HgS$_2$O$_6$F$_2$ (P$\bar{3}$) by ML-HSE06 -> predicted band-gap energy (incl. SOC) 4.88 eV
Fe$_2$Sr(SeO$_4$)$_2$ (R$\bar{3}$m) by ML-GW (G0W0 from r2SCAN) -> predicted band-gap energy (incl. SOC) 3.04 eV
Rb$_6$Ca$_6$Mg$_3$Ti$_2$Se$_{10}$S$_{12}$ (P2$_1$/c) by ML-HSE06 -> predicted band-gap energy (incl. SOC) 2.31 eV
Nb$_2$AuF$_6$ (C2/m) by ML-HSE06 -> predicted band-gap energy (incl. SOC) 1.26 eV
RbAlO$_2$ (Fd$\bar{3}$m) by ML-HSE06 -> predicted band-gap energy (incl. SOC) 5.36 eV
Ba$_2$Au$_6$Al (P4$_2$/mnm) by ML-r²SCAN -> predicted band-gap energy (incl. SOC) 0.00 eV
AgBaPuO$_5$ (C2/c) by ML-r2SCAN+U -> predicted band-gap energy (incl. SOC) 0.95 eV
Pt9Ga2Sb (R-3) by ML-r²SCAN -> predicted band-gap energy (incl. SOC) 0.00 eV
Sr$_5$Al$_2$Sb$_6$ (Pbam) by ML-HSEsol -> predicted band-gap energy (incl. SOC) 0.53 eV
C14H7N4O12Rb (P-1) by ML-HSE06 -> predicted band-gap energy (incl. SOC) 3.24 eV
Hf$_3$ScCu$_8$ (Pnma) by ML-r²SCAN -> predicted band-gap energy (incl. SOC) 0.00 eV
SrCa2Ni2AgF12 (C2) by ML-r2SCAN+U -> predicted band-gap energy (incl. SOC) 0.73 eV
Ba$_3$PdP (P2$_1$/c) by ML-r²SCAN -> predicted band-gap energy (incl. SOC) 0.00 eV
Ta$_6$Nb$_{14}$Rh$_3$W$_5$ (Immm) by ML-r²SCAN -> predicted band-gap energy (incl. SOC) 0.00 eV
CuPd$_3$ (R$\bar{3}$m) by ML-r²SCAN -> predicted band-gap energy (incl. SOC) 0.00 eV
CsTaWN4 (I-4) by ML-HSE06 -> predicted band-gap energy (incl. SOC) 2.84 eV
Sr$_4$ZnCu$_2$N$_2$O$_5$ (P$\bar{1}$) by ML-HSE06 -> predicted band-gap energy (incl. SOC) 1.57 eV
Li$_2$Al$_2$Ta$_2$O$_9$ (P$\bar{3}$c1) by ML-HSE06 -> predicted band-gap energy (incl. SOC) 5.55 eV
KSbAsO (P4/nmm) by ML-r²SCAN -> predicted band-gap energy (incl. SOC) 0.01 eV
Zn3Pt4As4 (I-42m) by ML-r²SCAN -> predicted band-gap energy (incl. SOC) 0.00 eV
KSrSbO$_4$ (Pnn2) by ML-HSE06 -> predicted band-gap energy (incl. SOC) 4.32 eV
Pt$_5$GaSn (P4/mmm) by ML-r²SCAN -> predicted band-gap energy (incl. SOC) 0.00 eV
KGeON (Cmmm) by ML-HSE06 -> predicted band-gap energy (incl. SOC) 3.99 eV
Ni$_3$Se$_2$ (P2$_1$/m) by ML-r²SCAN -> predicted band-gap energy (incl. SOC) 0.00 eV